ML estimates for materials that may not exist (not first-principles results):

With ML-r2SCAN+rVV10, we obtain for KCuO$_{2}$(110)/PdHg(110) (remark: this method failed a lab check) a work per unit area to separate the interface into two free surfaces of 0.65 J/m².

Calculations on Ru(10-10)/hexagonal ZnS(10-10) [4H polytype] with ML-r2SCAN+rVV10 (remark: this method failed a lab check) yield a work per unit area to separate the interface into two free surfaces of 2.04 J/m².

With ML-r2SCAN+rVV10, we obtain for Tm$_{2}$O$_{2}$S(0001)/HfO$_{2}$(010) (Pbca) (remark: this method failed a lab check) a work per unit area to separate the interface into two free surfaces of 2.70 J/m².

With ML-r2SCAN+rVV10, we obtain for NbC(100)/Ca$_{4}$As$_{2}$O(001) (remark: this method failed a lab check) a work per unit area to separate the interface into two free surfaces of 0.92 J/m².

Calculations on Fe(100)/Cu(100) with ML-r2SCAN+rVV10 (remark: this method failed a lab check) yield a work per unit area to separate the interface into two free surfaces of 3.25 J/m².

With ML-r2SCAN+rVV10, we obtain for TaTe$_{2}$(20-1)/Ru(10-11) (remark: this method failed a lab check) a work per unit area to separate the interface into two free surfaces of 1.97 J/m².

With ML-r2SCAN+rVV10, we obtain for Mg(0001)/SiO$_{2}$(001) (P4$_{1}$2$_{1}$2) (remark: this method failed a lab check) a work per unit area to separate the interface into two free surfaces of 1.95 J/m².

Calculations on NaF(100)/MgAu(110) with ML-r2SCAN+rVV10 (remark: this method failed a lab check) yield a work per unit area to separate the interface into two free surfaces of 0.57 J/m².

Calculations on P-1 CaGe2O5(100) on P4/nmm NdOI(001) with ML-r2SCAN+rVV10 (remark: this method failed a lab check) yield a work per unit area to separate the interface into two free surfaces of 0.27 J/m².

Calculations on cubic ZnS(110)/Nd$_{2}$S$_{3}$(100) with ML-r2SCAN+rVV10 (remark: this method failed a lab check) yield a work per unit area to separate the interface into two free surfaces of 0.52 J/m².

With ML-r2SCAN+rVV10, we obtain for Cs(111)/Al(100) (remark: this method failed a lab check) a work per unit area to separate the interface into two free surfaces of 0.78 J/m².

With ML-r2SCAN+rVV10, we obtain for Ama2 Sr2GeSe4(010) on I-42d CuInS2(110), fit 2 (remark: this method failed a lab check) a work per unit area to separate the interface into two free surfaces of 0.69 J/m².